Estimates, from a fitted model

Columns: ML-estimated lattice constant a [Å]; ML-estimated thermal conductivity [W m⁻¹ K⁻¹]; ML-estimated highest phonon frequency [meV]; ML-estimated formation enthalpy [eV/atom]
PrNi₀.₄₇₄Sc₀.₃₁₆Bi₁.₉₈ [P4/nmm], 5.246 9.0 23.9 -0.78
La₃Co₂B₂N₃ [I4/mmm], 3.726 12.3 119 -1.1
Lu₄CdCu [F-43m], 10.83 13.9 21.0 -0.25
NaPSr [P-62m], 7.94 2.39 29.1 -1.0
Mn₃Ga₀.₂₅Al₀.₇₅N₀.₉₂ [Pm-3m], 4.074 7.3 73.8 -0.45
YbSeCl [P4/nmm], 4.158 1.73 28.7 -2.2
NaAsPdS4 [I4/mcm], 8.43 1.84 54.0 -0.52
Cs2NdAgBr6 [P4/nbm], 11.24 0.309 23.2 -1.9
NiPdS₂ [R-3m], 4.676 6.2 47.7 -0.45
Ce₂InAu₂ [P4/mbm], 7.91 7.7 18.2 -0.76
AlTe₅Br₂ [I4/mmm], 9.76 0.83 40.7 -0.40
Gd₀.₇₅Y₁.₂₅Mn₂O₇ [Fd-3m], 9.35 3.00 88.8 -2.9
Sm₃GaAs [Pm-3m], 5.309 8.3 26.1 -0.9
InSiO3 [R-3], 5.988 13.6 113 -2.4
Zr₅PSn₃ [P6₃/mcm], 8.66 8.6 43.0 -1.0
Pd5P4 [P63mc], 8.61 12.4 50.6 -0.51